Estimates, from a fitted model

# ML-estimated thermal conductivity [W/(cm K)]; ML-estimated volume per atom [Å³]; ML-estimated formation enthalpy [eV/atom]
Hf2FeAs2, 0.0319 17.0 -0.87
TbNiP, 0.142 17.0 -1.27
CrAgTe2, 0.0064 25 -0.32
ZnI1.2F0.8, 0.0149 27 -1.44
BaGa2PbS6, 0.0070 24 -1.10
K7NbP1.76As2.24, 0.0091 33 -0.61
Ca2Ge0.03Sn0.97, 0.0118 32 -0.73
SnBi2O4, 0.0156 15.6 -1.43
AuCrO2, 0.077 12.0 -1.51
Nb4SiS4, 0.0345 17.8 -1.10
CoEu2Te4, 0.0106 29 -1.14
BiI2F9, 0.0068 17.6 -1.67
Mn3Si2Se6, 0.0307 23 -0.71
Sc3AsRh2Se6, 0.0129 20 -1.22
GdAg4As3, 0.0470 19.9 -0.36
Fe3ScO6, 0.080 10.7 -2.25
Y0.09Zr0.91O1.926, 0.0321 11.6 -3.80
Hf2Al3Ag3S10, 0.0088 21 -1.20
MgH4SO6, 0.0186 9.4 -1.66
GaO2, 0.139 10.3 -1.75
Fe4Sb12V, 0.0163 21 -0.10
ordered Sn0.5Ge0.5S2 (I-4, No. 82), 0.0252 25 -0.47
CaSe3Sn, 0.0093 27 -1.11
Mn0.97Fe0.014Sn0.006Mg0.005CO3, 0.0423 10.3 -1.83
Rb3ZnCl5, 0.0080 31 -2.07
VOsSb, 0.107 18.1 -0.21
CdGaAgHgTe4, 0.0086 31 -0.31
Ag2Al2In2Te7, 0.0087 32 -0.43
Sr2AgF5, 0.0145 16.1 -3.37
KBaTbS3, 0.0200 28 -2.23
CsEr(WO4)2 (C2/c, No. 15), 0.0239 13.9 -2.70
HoAlN2, 0.070 12.7 -1.73